Surrogate-model predictions

Task: estimate the surrogate r²SCAN+rVV10 result for a Ho(10-11)/YVO4(100) junction (remark: this method failed a lab check: work of separation).
Answer: work of separation 2.4 J m-2

Q: What does surrogate r²SCAN+rVV10 give for a PtSi(011)/Pt(111) junction?
A: The work of separation is 3.6 J m-2.

Q: What does surrogate r²SCAN+rVV10 give for a HfB2(10-11)/TiO2(110) (P42/mnm) junction (remark: this method failed a lab check: work of separation)?
A: The work of separation is 1.5 J m-2.

Q: What does surrogate r²SCAN+rVV10 give for a K2MgH4(001)/CdTe(100) junction?
A: The work of separation is 0.5 J m-2.

Q: What does surrogate r²SCAN+rVV10 give for an YZn(110)/Os(0001) junction?
A: The work of separation is 3.9 J m-2.

Q: What does surrogate r²SCAN+rVV10 give for a Co2FeAl(111)/PdTe2(0001) junction?
A: The work of separation is 3.1 J m-2.

Q: What does surrogate r²SCAN+rVV10 give for a VN(100)/tetragonal PbTiO3(100) junction (remark: this method failed a lab check: work of separation)?
A: The work of separation is 2.5 J m-2.

Task: estimate the surrogate r²SCAN+rVV10 result for a La3TaO7(110)/trigonal La2O3(0001) junction.
Answer: work of separation 1 J m-2

Task: estimate the surrogate r²SCAN+rVV10 result for a Ta5B6(010)/Ta2C(0001) junction.
Answer: work of separation 6.4 J m-2

Task: estimate the surrogate r²SCAN+rVV10 result for Cmcm NiB(010) on Pca21 ZrO2(110) (remark: this method failed a lab check: work of separation).
Answer: work of separation 1.2 J m-2

Task: estimate the surrogate r²SCAN+rVV10 result for a CrSb(10-10)/Nb4AlC3(0001) junction.
Answer: work of separation 3 J m-2

Task: estimate the surrogate r²SCAN+rVV10 result for a Ni2Si(100)/PdHg(101) junction.
Answer: work of separation 2.5 J m-2